Surrogate-model predictions

monoclinic ZrO2 (space group P21/c), La on Zr's site next to interstitial Mn
functional: surrogate HSE
binding energy (neutral pair from neutral constituents, energy released on pairing): 3.23 eV